Please note that all values here are machine-learned estimates of the indicated method's results, not actual calculations or measurements. Some random noise has been added.

The surrogate DFT-HSE06 data give the binding energy of the complex (neutral defects, positive if bound) for F_Ge–Bi_Si in zinc-blende SiGe (modeled as an ordered alloy) as 1.8 eV.
In the surrogate r2SCAN+rVV10 description of indium(101) in contact with Hf-terminated aluminium diboride-type hafnium diboride (0001) across an interface containing C impurities at 9.2e14 cm⁻² (remark: this method has passed no lab check, and failed one on pairs that react), the interfacial work of separation (both surfaces relaxed, impurity retained by the one that binds it more strongly) is 1.77 J m-2.
The surrogate DFT-r2SCAN value of the relaxed interfacial work of separation for the palladium(111)/S-terminated 211 MAX-type Ti₂SC(0001) boundary decorated with Mg at a coverage of 0.11 ML (remark: not checked against measurements) is 1.19 J m-2.
The relaxed separation work (lower of the values for leaving the impurity on the film or on the substrate) obtained with surrogate r2SCAN+rVV10 for the zinc(0001)/anti-CdI2-type tantalum hemicarbide (011̄2) interface after the addition of Cl at 5.5 atoms per nm² (remark: this method has passed no lab check, and failed one on pairs that react) is 0.8 J m-2.
For reference, the surrogate r2SCAN+rVV10 work of separation for antimony(0001) in contact with MnP-type nickel monosilicide (111) across an interface containing O at an areal density of 7.0 nm^-2 (remark: this method has passed no lab check, and failed one on pairs that react) is about 0.7 J m-2.
Surrogate DFT-r2SCAN interfacial dopant segregation energy for interstitial Sc at the interface that germanium(111) forms with beryllium (remark: an idealized interface): -1.31 eV.
We consider the (Nᵢ + Ta_{Ca}) complex in cubic calcium fluoride, for which the surrogate DFT-HSE06 association energy for neutral pair from neutral constituents (energy released on pairing) is 7.46 eV.
Estimated interstitial trapping energy for an interstitial W atom held at the vacancy-centred Sb2V cluster in diamond-cubic Ge (#227) (remark: all defects neutral) (surrogate DFT-HSE06): 1.8 eV.
In this work, the total complex binding energy (summed formation energies of the neutral constituents minus that of the neutral cluster) for a monovacancy with three Ge and one Bi substituted in its first shell in diamond cubic Si (Fd-3m) at the surrogate DFT-HSE06 level is 3.9 eV.
For reference, the surrogate DFT-HSE06 interstitial trapping energy for the vacancy-dopant cluster Ga3V in diamond-cubic Ge (Fd-3m) after capturing an extra Ru atom between lattice sites (remark: all defects neutral) is 3.37 eV.
The predicted segregation energy (dopant energy at the best interface site minus that inside the semiconductor) for one N atom in an interstitial position at the buried interface of Sc₃RuC₄ (relaxed from COD 4302610)-covered silicon(110) (remark: an idealized interface), using surrogate DFT-r2SCAN, is about -3.51 eV.
The short answer is that the surrogate DFT-r2SCAN separation energy per unit area (after relaxation, impurity kept on the side that minimizes the energy) for nickel(111) on rutile-type iridium oxide (110) with S at 0.60 monolayer coverage between them (remark: not checked against measurements) is 0.8 J m-2.
The surrogate DFT-r2SCAN number for the best-site segregation energy (interface minus semiconductor interior) of Sb substituting for Si in the interfacial region of Pt₂Sn₃/silicon(001) (remark: an idealized interface) is about -1.2 eV.
Question: For the potassium(110)/Ti-terminated 211 MAX-type Ti₂AlN(0001) interface after the addition of a sheet density of 7.8e14 Cl atoms per cm² (remark: this method has passed no lab check, and failed one on pairs that react), what is the film-substrate work of separation (including relaxation, with the impurity remaining on the surface where it is more stable) in surrogate r2SCAN+rVV10? Answer: 0.8 J m-2.
The predicted binding energy (positive if they attract) (between neutral defects) for the vacancy-O pair (V(Te)–O(i)) in cubic ZnTe (F-43m, #216), using surrogate DFT-HSE06, is 4.2 eV.
